Note: every value here is a machine-learned estimate of the named method's result; none was calculated or measured. Some random noise has been added.

We consider Te substituting for O and the Ba_In substitutional defect side by side in bixbyite In2O3, for which the surrogate HSE06 binding energy (separated minus paired, all defects neutral) is 1.43 eV.
If surrogate HSE06 is used for Sr substituting for Ge and O on the Ge sublattice side by side in SiGe (F-43m), the resulting neutral-pair binding energy is 3.8 eV.
The segregation energy (minimum dopant energy over interface sites minus its energy within the semiconductor) for Be occupying one Si site sitting between the PtGe2 film and the Si(110) surface (remark: an idealized interface), according to surrogate r2SCAN, is -2.5 eV.
Within the surrogate r2SCAN+rVV10 approximation, the relaxed film-substrate work of separation for Co(0001) deposited over 6.3 atoms of O per square nanometre on bixbyite-type Y2O3(110) (remark: this method failed a lab check: a work of adhesion's change between two substrates) takes the value about 1.0 J/m2.
With exchange and correlation described by surrogate r2SCAN+rVV10, the work of separation (relaxed separated slabs minus the joined interface, per unit area, with the impurity on its preferred side) for the CuZn(110)/rhombohedral MoB2-type MoB2(01-12) boundary decorated with S impurities at 1.1e15 cm⁻² (remark: this method has passed no lab check, and failed one on pairs that react) is about 1.20 J/m².
Evaluating the segregation energy (negative when the best interface site is more stable than a site inside the semiconductor) for Si occupying one Ge site placed at the Hf3Ge2 (U3Si2 type)-on-Ge(110) interface (remark: an idealized interface) with surrogate r2SCAN gives -0.12 eV.
[surrogate HSE06] The pair binding strength (energy by which the neutral pair lies below its separate neutral constituents) for the nearest-neighbour pair of the Li-on-Ge substitution and substitutional O on the Ge site in SiGe is 2.49 eV.
Note that the surrogate r2SCAN segregation energy per dopant atom for an interstitial Ag atom placed at the amorphous Zr0.9Y0.1O1.95-on-Si(001) interface (remark: an idealized interface; a learned potential made the glass) is -1.1 eV.
With surrogate HSE06, the capture energy (drop in energy on adding one neutral interstitial to the neutral cluster) for an extra Na atom between lattice sites trapped by a single Zn3V defect in germanium is 2.37 eV.
The predicted impurity-modified work of separation for Sn(100) on ZrSiO4(101) (zircon structure) with 5.7 atoms/nm² of F where the two meet (remark: this method failed a lab check: a work of adhesion's change between two substrates), using surrogate r2SCAN+rVV10, is about 1.6 J/m2.
For the work of separation (relaxed, with the impurity staying on whichever surface gives the lower energy) of Os(0001) bonded to rutile-type GeO2(110) with 0.75 ML of Cl in between (remark: this method failed a lab check: a work of adhesion's change between two substrates), surrogate r2SCAN+rVV10 yields 0.7 J/m2.
Here the separation energy per unit area (after relaxation, impurity kept on the side that minimizes the energy) for Ag(001) on Mo2C(111) (ζ-Fe2N structure) with 0.64 ML of S where the two meet (remark: not checked against measurements) is given by surrogate r2SCAN as about 0.74 J/m².
At the surrogate r2SCAN level, the segregation energy (dopant energy at the best interface site minus that inside the semiconductor) for Mg on the Si sublattice at the junction of Pb and Si(111) (remark: an idealized interface) is -1.4 eV.
